Neural-network predictions for known or invented materials:

ML-r²SCAN on a learned potential's paths gives Zr migration by the vacancy mechanism in Zr2C (space group Fd-3m) (path: the easiest) a migration barrier of 2.60 eV.
ML-r²SCAN+rVV10 predicts that YSc3Sb4O12 (space group P1) has a shear modulus of 41.0 GPa.
ML-DFT-r2SCAN gives VMoO5F (space group P2_1) a shear modulus of 31.5 GPa.
ML-DFT-r2SCAN predicts that ZnBeSe2 (space group Pmc2_1) (remark: without LO-TO splitting) has a top optical phonon of 518 cm⁻¹.
ML-DFT-HSE06 gives rubidium lead trichloride (space group Pnma) a predicted band gap of 3.87 eV.
ML-r²SCAN with HSE06 band edges gives a Sr vacancy (Vac_Sr) in SrHfV2WO11 (space group P1) (in the growth regime where the defect forms most readily) (remark: further charges may be stable) a formation energy with Fermi level in mid gap of 2.57 eV.
ML-r²SCAN with HSE06 band edges gives Nb replacing Hf (NbHf) in hafnium disulphide (space group Pbca) (in the growth regime where the defect forms most readily) (remark: further charges may be stable) a formation energy with Fermi level in mid gap of 0.81 eV.
ML-DFT-r2SCAN gives InP(001) covered by HfRu an interface energy of 0.61 J/m².
ML-r²SCAN with HSE06 band edges gives N on O's site in SrSiO3 (space group C2/c) (remark: further charges may be stable) a transition level above valence band (0/-1) of 2.44 eV.
ML-r²SCAN with hybrid band edges gives an amorphous SrS/Si gate stack (remark: a learned potential made the glass; this method failed a lab check) an electron barrier of 1.06 eV.
ML-r²SCAN on a learned potential's paths predicts that Ni vacancy hopping in MoNi2 (space group R-3m) (path: the easiest) has a migration barrier of 1.04 eV.
ML-DFT-HSE06 gives Mn5Ni4SnS12 (space group F-43m) a predicted band gap of 0.00 eV.
ML-DFT-r2SCAN gives the (100) face of PbMoS4 (space group I4_1/amd) a surface energy of 0.10 J/m².
ML-r²SCAN+rVV10 gives tungsten titanium oxide glass (Ti/(W+Ti) = 0.24) (remark: a learned potential made the glass) a formation energy of -2.43 eV/atom.
ML-DFT-r2SCAN gives a dilute Pt dopant in palladium a heat of solution from its element of -0.10 eV.
ML-DFT-HSE06 gives Rb3CeSb2 (space group P-3m1) an electronic permittivity of 6.48.